# Properties predicted by machine learning for possibly hypothetical materials (not calculations)

At the ML-DFT-r2SCAN level, Ca₂CuGa₇ (P4̄m2) shows a shear modulus of 31.5 GPa.

At the ML-r2SCAN+rVV10 level, cubic ZnS(110)/TaO₂(100) (remark: this method failed a lab check) shows a work of separation of 0.61 J/m².

According to ML-DFT-HSE06, a substitutional Pr impurity at the Li site in Li₂CN₂ (I4/mmm) (remark: further charges may be stable; 4f levels left out) has a transition level above valence band (+1/0) of 3.22 eV.

According to ML-r2SCAN+rVV10, SnO(001)/AcH₂(110) (remark: this method failed a lab check) has a work of separation of 0.79 J/m².

According to ML-r2SCAN+rVV10 with HSE06 band edges, the Ag(110)/1L GeS junction (remark: this method failed a lab check) has an electron barrier of 0.79 eV.

At the ML-DFT-r2SCAN level, LaAu₆In₂ (Immm) shows a predicted band gap of 0.00 eV.

At the ML-DFT-r2SCAN level, TbScCrPb₂O₈ (C2/m) shows a hole mass of 1.59 m_e.

At the ML-DFT-r2SCAN level, LuPd3Ba2 (R3m) shows a predicted band gap of 0.00 eV.

At the ML-DFT-r2SCAN level, ZrCu₆Zn₅ (Cmmm) shows a bulk modulus of 132 GPa.

At the ML-DFT-r2SCAN level, Pt₄S(001) surface (P4̄2₁c) shows a work function of 5.59 eV.

According to ML-r2SCAN with hybrid band edges, amorphous N0.9Y0.1O1.95 on SiGe3 (remark: a learned potential made the glass; this method failed a lab check) has an electron barrier of 2.37 eV.

At the ML-DFT-r2SCAN level, BaTa₂O₃(AsO₄)₂ (R3̄m) shows a mean electron effective mass of 0.77 electron masses.

According to ML-r2SCAN+rVV10, glassy SiZrON (30.6 at.% Si, 4.6 at.% Zr, 53.8 at.% O and 11 at.% N) (remark: a learned potential made the glass) has a formation energy of -2.65 eV/atom.

According to ML-DFT-r2SCAN, the dilute limit of Sn doping in face-centered tetragonal In has a heat of solution from its element of 0.41 eV.

According to ML-r2SCAN with HSE06 band edges, the Ti₅Sn₃/AlGaAs₂(001) contact (remark: this method failed a lab check) has an electron barrier of 0.86 eV.

At the ML-r2SCAN+D3 level, glassy Te-Ge-Ga (42 at.% Ge and 5 at.% Ga, balance Te) (remark: a learned potential made the glass) shows a predicted gap without tail states of 0.97 eV.